# Output of a DFT surrogate for possibly hypothetical materials

- hexagonal K3P (0001)/trigonal La2O2Se (01-11) heterojunction: ML-r²SCAN+rVV10 with HSE06 band edges barrier height for holes going from K3P to La2O2Se 1.98 eV
- monoclinic HfSe3 (001)/orthorhombic Ag3PS4 (100) heterojunction: ML-r²SCAN+rVV10 with HSE06 band edges barrier height for holes going from HfSe3 to Ag3PS4 0.01 eV